Estimated by a model fitted to DFT

At the estimated r2SCAN level, vacancy-assisted S on Si sites (with V_Si) carrying total charge -1 in SiC (4H) shows a rate-limiting migration barrier of 4.41 eV.